Estimated by a model fitted to DFT

1. monoclinic hafnium dioxide (P2_1/c, #14), pair made of N on the O site and Lu on the Hf site (N_{O}–Lu_{Hf}): estimated DFT-HSE06 binding energy (positive if they attract) (Lu_Hf(-1) + N_O(+2) → Lu_Hf–N_O(+1)) 0.68 eV